These calculated values have been blurred a little, so none is exact.

Estimated change in electron barrier height (ΔΦB,n) for a-Ti0.50Si0.50/Si (contact sample 1, dopant: Sn_Si, plane 2, site 1, NN: 4 Si) (approximate HSE06+SOC): 0.1 eV.
The approximate DFT-r2SCAN data give the interfacial segregation energy relative to bulk GaP for an interstitial fluorine impurity at the film-substrate interface of GaP on Si(001) (0.84×10¹⁴ cm⁻²) as -0.3 eV.
As for S migration by the interstitial mechanism in GeO2 (P42/mnm, rutile, charge 0), the upper bound on the 3D migration barrier with approximate DFT-r2SCAN comes out at about 1.6 eV.
In approximate r2SCAN (Ansatz, unrelaxed, spin orbit: False), the E_seg (bulk → site) associated with the Sb dopant occupying Si site 1 in layer 5 of an amorphous Ti0.50(Si,Ge)0.50 contact to Si0.5Ge0.5 (2 Ge and 2 Si nearest neighbors, sample 2) is about -0.17 eV.
Method: approximate DFT-HSE06; property: transition level ε(1+/2+) measured down from the CBM; structure: Ca on La's site next to N on O's site in rhombohedral LaAlO3 (R-3c) (remark: the host may rearrange around Ca_La–N_O(+1)); value: 3.8 eV.
In this work, the transition level ε(1−/0) measured down from the CBM for the F interstitial in α-quartz SiO2 (P3221) (remark: F_i can rearrange into a lower defect) at the approximate DFT-HSE06 level is about 5.25 eV.
Within approximate DFT-r2SCAN, the metastable transition level ε(3+/4+) measured from the VBM for a W–S defect pair (W_Hf–S_O) in monoclinic HfO2 (remark: a level of S_O–W_Hf may be missing) comes to about 1.1 eV.
Note that the approximate r2SCAN+rVV10 with HSE06 band edges conduction band offset ΔEc (positive if lower in In2Se3-oct) for Bi2Te3/In2Se3-oct bilayer is 0.3 eV.
